Values estimated by a neural network for possibly hypothetical materials (not calculations):

| Formula | Functional | Interfacial energy γ [J/m²] |
|---|---|---|
| NiAl on Ga2AsP(110) | ML-r2SCAN | 1.32 |
| Ir2P on CdS(0001) | ML-r2SCAN | 0.97 |
| TaAl3 on GaAs(001) | ML-r2SCAN | 1.14 |
| TaB2 on H-terminated diamond(111) | ML-r2SCAN | 1.08 |
| NiAs2 on c-BN(001) | ML-r2SCAN | 4.87 |
| ScIn3 on AlGaAs2(110) | ML-r2SCAN | 0.40 |
| Mg2Cu on GaN(0001) | ML-r2SCAN | 0.75 |
| Nb3Pb on AlP(110) | ML-r2SCAN | 0.68 |